# A fitted model's guesses for real and hypothetical materials (not first-principles results)

With ML-r2SCAN+rVV10, we obtain for Rh<sub>2</sub>Nb<sub>9</sub>YCaS<sub>12</sub> [I4/mmm] a bulk modulus B of 122 GPa.
With ML-r²SCAN, we obtain for the Tl impurity in Cu at T = 500 K an intergranular segregation free energy of -0.75 eV.
Calculations on the P<sub>2</sub>MoAl<sub>3</sub> (10-11) surface [R-3m] with an ML model of the study of adsorption in HSE06 (starting from r2SCAN's structures) yield an E<sub>ads</sub> of OH (HSE06) of -1.19 eV.
Calculations on the SnPt<sub>2</sub>Th (10-10) surface [P6<sub>3</sub>/mmc] with ML-LDA yield a work function of 4.29 eV.
Calculations on Cu(BrO3)(OH) [Pnma] (at 300 K) with ML-r2SCAN+rVV10 yield a κ<sub>L</sub> (isotopically pure) of 2.51 W/(m·K).
With ML-r2SCAN+rVV10, we obtain for Re(0001) bonded to Re-terminated ReB<sub>2</sub>(0001) (rhenium diboride structure) (remark: this method failed a lab check) a W<sub>sep</sub> of 5.80 J/m^2.
Calculations on amorphous As86Sc14 oxynitride with 19% N with ML-r²SCAN (remark: a learned potential made the glass) yield an energy of formation per atom of -1.75 eV/atom.
Calculations on Dy2SnS5 [#55] with ML-HSE (remark: 4f levels left out) yield a predicted bandgap energy of 0.72 eV.
With ML-r2SCAN with HSE06 band edges, we obtain for Rb on Cr's site in Rb2Cr2O7 [P-1] (remark: further charges may be stable) a (0/+1) thermodynamic transition level above the valence band edge of 1.99 eV.
Calculations on Al<sub>3</sub>Ba<sub>7</sub>N<sub>2</sub> [P2/m] with ML-r²SCAN yield an intrinsic resistivity at 300 K of 164 μΩ-cm.
With ML-r²SCAN, we obtain for Zn<sub>2</sub>CuPtLa<sub>4</sub> [I4mm] a formation energy per atom of -0.47 eV/atom.
With ML-HSE, we obtain for N<sub>28</sub>H<sub>32</sub>CdO<sub>9</sub> [C2] a predicted bandgap energy of 4.57 eV.
With ML-r2SCAN+D4, we obtain for Sn<sub>2</sub>In<sub>2</sub>TiO<sub>9</sub> [Fd-3m] a predicted bandgap energy of 2.37 eV.
With ML-r²SCAN, we obtain for RhLaGeO<sub>5</sub> [Pbam] an effective mass of holes of 3.21 m_0.
With ML-r2SCAN+rVV10, we obtain for a-Nb<sub>0.61</sub>Hf<sub>0.39</sub>O<sub>1.081</sub>N<sub>0.816</sub> (remark: a learned potential made the glass) a ρ of 6.97 g/cm^3.
With ML-r2SCAN+U, we obtain for Ti<sub>5</sub>CuSe<sub>12</sub> [P-1] a bulk modulus B of 31.8 GPa.
Calculations on Pd(111) bonded to Li-terminated LiAlO<sub>2</sub>(101) (γ-LiAlO2 structure) with ML-r2SCAN+rVV10 (remark: this method failed a lab check) yield a W<sub>sep</sub> of 0.80 J/m^2.
With ML-r2SCAN+rVV10, we obtain for amorphous 34.2Ga<sub>2</sub>O<sub>3</sub>–33.6ZrO<sub>2</sub>–32.2TeO<sub>2</sub> (mol%) (remark: a learned potential made the glass) a ρ of 5.23 g/cm^3.
Calculations on LiBr(100) grown on Ag<sub>2</sub>BaS<sub>2</sub>(0001) with ML-r2SCAN+rVV10 with HSE06 band edges yield a valence-band offset (LiBr minus Ag<sub>2</sub>BaS<sub>2</sub>) of -1.71 eV.
With ML-r2SCAN+rVV10, we obtain for LaSe<sub>2</sub>F [Pm] an effective mass of holes of 0.78 m_0.
With ML-PBEsol + spin-orbit coupling, we obtain for ThCu2 [P6/mmm] an intrinsic resistivity at 300 K of 25.0 μΩ-cm.
Calculations on Sc2IrSi [Amm2] with ML-r²SCAN yield a G-modulus of 40.9 GPa.
Calculations on CuGaSe<sub>2</sub>(110) grown on SiC<sub>2</sub>N<sub>4</sub>(110) with ML-r2SCAN+rVV10 with HSE06 band edges yield a valence-band offset (CuGaSe<sub>2</sub> minus SiC<sub>2</sub>N<sub>4</sub>) of 2.01 eV.
Calculations on Bi<sub>9</sub>Be<sub>2</sub>Y<sub>7</sub>Ca<sub>2</sub>O<sub>28</sub> [Amm2] with ML-r2SCAN+rVV10 yield a CBM effective mass of 0.56 m_0.
With ML-r2SCAN+rVV10 with HSE06 band edges, we obtain for Hf<sub>3</sub>AlN(021)/Li<sub>3</sub>N(10-10) (remark: this method failed a lab check) a barrier height Φ<sub>Bn</sub> of -0.01 eV.
Calculations on NbZrAlO<sub>6</sub> [P321] (for T = 300 K) with ML-r²SCAN yield a κ<sub>L</sub> (isotopically pure) of 5.0 W/(m·K).
Calculations on the SbO<sub>5</sub>P (101) surface [P2<sub>1</sub>2<sub>1</sub>2<sub>1</sub>] (from the bulk band edges) with ML-HSE yield an ionization energy of 9.60 eV.
With an ML model of a dielectric-dependent hybrid + spin-orbit coupling, we obtain for the interface of BiScO<sub>3</sub> with KNbO<sub>3</sub>, pseudomorphic on BaSn<sub>0.25</sub>Ge<sub>0.75</sub>O<sub>3</sub>(001) (remark: this method failed a lab check) a valence-band offset (BiScO<sub>3</sub> minus KNbO<sub>3</sub>) of 0.73 eV.
Calculations on V<sub>2</sub>Cu<sub>2</sub>SrO<sub>8</sub> [I-42d] with ML-r²SCAN yield an effective mass of holes of 14.6 m_0.
Calculations on the Nb<sub>3</sub>ScO<sub>6</sub> (10-10) surface [P6<sub>3</sub>22] with ML-r²SCAN yield a specific surface energy of 2.01 J/m^2.
With ML-r2SCAN+rVV10, we obtain for a neutral vacant Se site (Va<sub>Se</sub>) in SbAlSe<sub>3</sub> [Ama2] (Se-rich growth conditions) a formation energy of 2.17 eV.
With ML-r²SCAN, we obtain for a neutral vacant Si site (Va<sub>Si</sub>) in CaSi<sub>4</sub>O<sub>9</sub> [C2] (Si-rich growth conditions) a formation energy of 13.21 eV.